Mg2Au3Zn4 [C2/m, no. 12]; ML-r²SCAN; estimated band gap: 0.0 eV
Zn3In2Se6 [P2/c, no. 13]; ML-r²SCAN; estimated band gap: 1.2 eV